{"formula": "Fm-3m Al(110) on Pnma GeS(100)", "xc": "ML-r2SCAN+rVV10 with HSE06 band edges", "remark": "this method failed a lab check", "electron injection barrier [eV]": 0.73}
{"formula": "cubic CoSi(111)/trigonal SnS2(0001) interface", "xc": "ML-r2SCAN+rVV10 with HSE06 band edges", "remark": "this method failed a lab check", "electron injection barrier [eV]": 0.50}
{"formula": "Fm-3m NiSi2(111) on I-42d AgAlSe2(103)", "xc": "ML-r2SCAN+rVV10 with HSE06 band edges", "remark": "this method failed a lab check", "electron injection barrier [eV]": 0.94}
{"formula": "trigonal Sb2Te(0001)/rhombohedral AgInO2(11-20) interface, fit 2", "xc": "ML-r2SCAN+rVV10 with HSE06 band edges", "remark": "this method failed a lab check", "electron injection barrier [eV]": 0.34}
{"formula": "Pm-3m NiAl(110) on P-4m2 InGaAs2(001) [zincblende (100)]", "xc": "ML-r2SCAN+rVV10 with HSE06 band edges", "remark": "this method failed a lab check", "electron injection barrier [eV]": 0.19}
{"formula": "cubic BaMoO3(111)/rhombohedral RbYS2(10-14) interface", "xc": "ML-r2SCAN+rVV10 with HSE06 band edges", "remark": "this method failed a lab check", "electron injection barrier [eV]": 0.65}
{"formula": "cubic Cu(100)/orthorhombic BeO2H2(011) interface, fit 3", "xc": "ML-r2SCAN+rVV10 with HSE06 band edges", "remark": "this method failed a lab check", "electron injection barrier [eV]": 2.57}
{"formula": "Fm-3m Au(111) on I4/mmm Ca2CdN2(001), fit 3", "xc": "ML-r2SCAN+rVV10 with HSE06 band edges", "remark": "this method failed a lab check", "electron injection barrier [eV]": 0.93}